## AlxGa1−xAs (x = 0.25)/Al0.5Ga0.5As0.5625Sb0.4375 interface grown on In0.25Al0.75As(001)
ML-HSE06+SOC results
remark: this method failed a lab check
CBO (Al0.5Ga0.5As0.5625Sb0.4375 − Al0.25Ga0.75As): 0.41 eV

## GaBi3Mo3Pt3 (space group Cmcm)
ML-r2SCAN+rVV10 results
predicted energy gap: 0.00 eV

## BeGaAgSb2S3 (space group Imma)
ML-optB86b-vdW results
ΔH_f: -0.39 eV/atom

## Bi (0001) deposited on spinel-type ZnAl2O4 (001)
ML-r2SCAN+rVV10 with HSE06 band edges results
φ_Bn: 2.68 eV

## cubic V3Sn (111) deposited on trigonal PtSe2 (0001)
ML-r2SCAN+rVV10 results
remark: this method failed a lab check
work of separation per unit area: 2.60 J/m2

## single-layer GeS on an Au (100) electrode
ML-r2SCAN+rVV10 results
unrelaxed work of separation W_sep: 0.98 J/m2

## amorphous P74Zr26 oxynitride with 29% N
ML-r2SCAN+rVV10 results
remark: a learned potential made the glass
ρ: 3.36 g/cc

## LiLaNb2MoP2O15 (space group Cc)
ML-r²SCAN results
incompressibility: 90 GPa